Surrogate-model predictions

Calculations on tetragonal AgLaOS(001) covered by tetragonal Cu2S(101) with estimated r2SCAN+rVV10 yield a work of separation of 1.23 J/m².
Calculations on cubic MgSe(100) covered by orthorhombic CdP2(100) with estimated r2SCAN+rVV10 yield a work of separation of 0.46 J/m².
With estimated r2SCAN+rVV10, we obtain for cubic GaAs(111)A covered by CsCl-type HoRh(111) (remark: this method failed a lab check: work of separation) a work of separation of 2.58 J/m².
With estimated r2SCAN+rVV10, we obtain for monoclinic NbTe2(20-1) covered by cubic Nb3Sn(111) a work of separation of 2.1 J/m².
With estimated r2SCAN+rVV10, we obtain for trigonal La2O3(0001) covered by cubic ZrB12(111) (remark: this method failed a lab check: work of separation) a work of separation of 1.92 J/m².
Calculations on orthorhombic Sr2Ta2O7(010) covered by L12 ThRh3(110) with estimated r2SCAN+rVV10 (remark: this method failed a lab check: work of separation) yield a work of separation of 1.53 J/m².
With estimated r2SCAN+rVV10, we obtain for P21212 Pd7Se4(100) on Fd-3m YIr2(100) a work of separation of 3.47 J/m².
With estimated r2SCAN+rVV10, we obtain for body-centered cubic Li(111) covered by face-centered cubic Pd(111) a work of separation of 3.13 J/m².
Calculations on hexagonal WC(10-11) covered by cubic Pd3Sn(111) with estimated r2SCAN+rVV10 yield a work of separation of 3.45 J/m².
Calculations on cubic YIr2(110) covered by A15 Nb3Au(100) with estimated r2SCAN+rVV10 yield a work of separation of 4.8 J/m².
With estimated r2SCAN+rVV10, we obtain for Tl(0001) on LaInO3(100) (orthorhombic perovskite structure) (remark: this method failed a lab check: a work of adhesion's change between two substrates) a work of separation of 0.78 J/m².
Calculations on tetragonal AgInSe2(110) covered by rhombohedral KYS2(10-14) with estimated r2SCAN+rVV10 yield a work of separation of 0.52 J/m².